Rough figures, taken from calculations and perturbed at random

* monoclinic HfO₂ (space group P2₁/c, monoclinic), pair made of scandium on the hafnium site and tungsten on the hafnium site: approximate HSE06 double acceptor level (1-/2-) above E_v 5.08 eV
* w-AlN, pair made of sulfur on the nitrogen site and scandium on the aluminum site: approximate HSE06 donor level (1+/0) above E_v 4.56 eV
* quartz (SiO₂) (space group P3₂21, trigonal), pair made of arsenic on the silicon site and nitrogen on the oxygen site: approximate HSE06 (remark: the host may rearrange around As_Si–N_O(-2)) transition level (0/2-) above E_v 6.41 eV
* HfZrO4 (space group Pc), Sc on Hf's site next to Si on Hf's site, an ordered alloy: approximate HSE06 (remark: some electrons of Sc_Hf–Si_Hf(-2) may be the host's own) double acceptor level (1-/2-) above E_v 4.43 eV
* α-Al₂O₃, pair made of fluorine on the oxygen site and an aluminum vacancy defect: approximate HSE06 (remark: F_O–v_Al(+3) can rearrange into a lower defect; the host may rearrange around F_O–v_Al(+3); the host may rearrange around F_O–v_Al(+2)) triple donor level (3+/2+) above E_v 0.4 eV